These calculated values have been blurred a little, so none is exact.

The approximate HSE06 with spin–orbit coupling result for the conduction band offset Ec(In0.75Al0.25As0.9375P0.0625) − Ec(In0.9375Ga0.0625P) of In0.9375Ga0.0625P/In0.75Al0.25As0.9375P0.0625 on InP(110) is -0.33 eV.
The approximate HSE06 functional places the pairing energy (> 0 is attractive) for neutral defects for the complex formed by a hafnium-for-aluminum substitution and a gallium-for-aluminum substitution in alpha-Al2O3 (R-3c, #167) at about 0.25 eV.
If approximate r2SCAN is used for diffusion of the Pt_{Rh}-Vac_{Rh} complex in fcc Rh, the resulting energy of vacancy formation is 2.03 eV.
For the 3D migration barrier of chlorine diffusing interstitially in zinc-blende BN (+1 charge state), approximate r2SCAN yields about 3.01 eV.
